None of the values below was calculated or measured; each is a machine-learned estimate of what the named method would yield. Some random noise has been added.

The value we adopt for the surrogate HSE binding energy (positive if they attract) (between neutral defects) of an Al(Si)-F(i) pair in zincblende Si0.5Ge0.5 (F-43m, ordered alloy) is 1.02 eV.
With surrogate r²SCAN, the best-site segregation energy for Bi on the Si sublattice where Hf5Ge3 meets Si (110) (remark: an idealized interface) is -1.5 eV.
Surrogate r²SCAN+rVV10 predicts the work of separation (relaxed, with the impurity staying on whichever surface gives the lower energy) for Zr-terminated CaZrO3 (010) (orthorhombic perovskite structure) covered first with 7.3e14 Cl atoms per square centimetre and then with Ru (0001) (remark: this method failed a lab check: a work of adhesion's change between two substrates) to be 0.89 J m-2.
The table lists the surrogate r²SCAN+rVV10 work of adhesion (energy per area to part the interface into relaxed surfaces, leaving the impurity where the energy is lower) for the W (110)-on-MoSi2 (101) (molybdenum disilicide structure) interface carrying O at 4.9 atoms per nm² (remark: this method has passed no lab check, and failed one on pairs that react) as 2.5 J m-2.
Turning to the CuAu (101)/YOF (0001) (rhombohedral oxyfluoride structure) stack with S at an areal density of 11.3 nm^-2 between the layers (remark: not checked against measurements), the surrogate r²SCAN impurity-modified work of separation amounts to about 0.05 J m-2.
